Surrogate-model predictions

| compound | method | remark | interfacial work of separation [J/m²] |
|---|---|---|---|
| Fm-3m Rh(111)/C2/c Pd5B2(100) interface | ML-estimated r2SCAN+rVV10 | - | 3.92 |
| Cmcm ScSi(001)/P-421m BaS3(001) interface | ML-estimated r2SCAN+rVV10 | this method failed a lab check: work of separation | 2.31 |
| P63/mmc Zn(0001) on C2/m Zn2V2O7(110) | ML-estimated r2SCAN+rVV10 | this method failed a lab check: work of separation | 0.62 |
| P-3m1 TiSe2(0001)/Fm-3m MgO(100) interface | ML-estimated r2SCAN+rVV10 | this method failed a lab check: work of separation | 0.5 |
| Pm-3m LaSn3(100)/R-3 BaSnF6(10-10) interface | ML-estimated r2SCAN+rVV10 | this method failed a lab check: work of separation | 1.59 |
| Immm Sr2PdO3(001) on R-3m CaCN2(01-12) | ML-estimated r2SCAN+rVV10 | - | 0.82 |
| P21/c Ba2Bi2O5(10-1)/R-3m Ge4As2Te7(0001) interface | ML-estimated r2SCAN+rVV10 | - | 0.33 |
| R-3m Bi4Se3(0001)/Pm-3m TbHg(110) interface | ML-estimated r2SCAN+rVV10 | - | 1.85 |
| P6/mmm NbB2(0001)/Cmcm ZrTe5(021) interface | ML-estimated r2SCAN+rVV10 | - | 2.36 |
| Fd-3m NdMg2(110)/R-3m B6As(10-11) interface | ML-estimated r2SCAN+rVV10 | this method failed a lab check: work of separation | 2.99 |
| Fm-3m AgCl(100) on P21/c Ba2TiO4(001) | ML-estimated r2SCAN+rVV10 | - | 0.87 |
| P63/mcm Nb5N6(0001) on P63/mmc Na3As(10-10) | ML-estimated r2SCAN+rVV10 | this method failed a lab check: work of separation | 2.33 |